Predictions of a model fitted to DFT for known or invented materials.

According to ML-r2SCAN+rVV10, a (100)-oriented Ag2GeS3 surface (Cm, No. 8) (from the bulk band edges) has an ionisation energy of 5.59 eV.